Estimated by a model fitted to DFT

At the surrogate HSE06 level, the Nb_Si-V_O complex in α-quartz SiO2 (remark: shallow levels aren't counted) shows a depth of the +3/+1 level below the CBM of 6.11 eV.
At the ML-HSE06 level, a complex of substitutional Hf on the Si site and a single Fe interstitial at nearest-neighbour separation in HfSiO4 in I41/amd (remark: shallow levels aren't counted) shows an energy of the 0/-1 transition below the conduction band bottom of 0.93 eV.
According to surrogate HSE06, the nearest-neighbour pair of Mg substituting for Si and substitutional Sb on the Si site in diamond cubic Si in Fd-3m (remark: shallow levels aren't counted) has a ε(+1/0) measured down from the conduction band edge of 0.97 eV.
According to ML-estimated HSE06, Y substituting for Hf and substitutional Te on the O site side by side in HfO2 in Pca21 (remark: shallow levels aren't counted) has a CBM-referenced depth of ε(-1/-3) of 0.37 eV.
According to ML-estimated HSE06, Re on Ga's site next to Sn on Ga's site in β-Ga2O3 in C2/m (remark: shallow levels aren't counted) has a +3/+2 transition level relative to the CBM (downward) of 2 eV.
At the surrogate HSE06 level, Fe on the Zr site paired with In on the Zr site in monoclinic ZrO2 in P21/c (remark: shallow levels aren't counted) shows a +2/+1 level below the conduction band minimum of 4.97 eV.
At the surrogate HSE06 level, the In-on-Sc substitution with the Y_Sc substitutional defect as its nearest neighbour in bixbyite Sc2O3 (remark: shallow levels aren't counted) shows a ε(+1/0) measured down from the conduction band edge of 5.39 eV.
At the surrogate HSE06 level, a complex of substitutional Li on the Ga site and substitutional Ga on the N site at nearest-neighbour separation in wurtzite GaN (remark: shallow levels aren't counted) shows a CBM-referenced depth of ε(+1/0) of 1.5 eV.